Rough figures, taken from calculations and perturbed at random.

Question: For the Ge/In0.1875Al0.8125As0.75P0.25 heterojunction, pseudomorphic on Ge(110) (remark: this method failed a lab check: barrier for electrons), what is the barrier height for electrons going from Ge to In0.1875Al0.8125As0.75P0.25 in approximate HSE06 + spin-orbit coupling? Answer: 0.26 eV.
If you need the barrier height for electrons going from In0.9375Ga0.0625As0.625P0.375 to InP for the In0.9375Ga0.0625As0.625P0.375/InP heterojunction, pseudomorphic on InP(001), approximate HSE06 + spin-orbit coupling gives 0.23 eV.
The barrier height for electrons going from PbSnO3 to PbZrO3 that approximate dielectric-dependent hybrid + spin-orbit coupling assigns to the PbSnO3/PbZrO3 heterojunction, pseudomorphic on Ba0.5Pb0.5HfO3(001) (remark: this method failed a lab check: barrier for electrons) is 0.68 eV.
Note on the β-Al0.25In0.25Ga1.5O3/β-Al0.5In0.5GaO3 heterojunction, pseudomorphic on β-Al0.5In0.5GaO3(−201): barrier height for electrons going from β-Al0.25In0.25Ga1.5O3 to β-Al0.5In0.5GaO3 with approximate dielectric-dependent hybrid + spin-orbit coupling is about 0.27 eV.
[approximate dielectric-dependent hybrid + spin-orbit coupling] The barrier height for electrons going from β-Al1.5In0.25Ga0.25O3 to β-Al0.5Ga1.5O3 for the β-Al1.5In0.25Ga0.25O3/β-Al0.5Ga1.5O3 heterojunction, pseudomorphic on β-Al1.5In0.25Ga0.25O3(001) is -0.50 eV.
If you need the barrier height for electrons going from AlAs0.375Sb0.625 to Al0.75Ga0.25As0.4375Sb0.5625 for the AlAs0.375Sb0.625/Al0.75Ga0.25As0.4375Sb0.5625 heterojunction, pseudomorphic on InP(001), approximate HSE06 + spin-orbit coupling gives about 0.23 eV.
Question: For the Al0.125Ga0.875As/In0.5Al0.5P heterojunction, pseudomorphic on GaAs(110), what is the barrier height for electrons going from Al0.125Ga0.875As to In0.5Al0.5P in approximate HSE06 + spin-orbit coupling? Answer: 0.1 eV.
Within approximate HSE06 + spin-orbit coupling, the barrier height for electrons going from In0.9375Al0.0625P to InAs0.4375P0.5625 for the In0.9375Al0.0625P/InAs0.4375P0.5625 heterojunction, pseudomorphic on InP(001) comes to about -0.24 eV.
In this work, the barrier height for electrons going from InP to GaAs0.75Sb0.25 for the InP/GaAs0.75Sb0.25 heterojunction, pseudomorphic on InP(001) at the approximate HSE06 + spin-orbit coupling level is 0.02 eV.
[approximate HSE06 + spin-orbit coupling] The barrier height for electrons going from In0.0625Al0.9375Sb to InAs for the In0.0625Al0.9375Sb/InAs heterojunction, pseudomorphic on InAs(001) is about -1.42 eV.
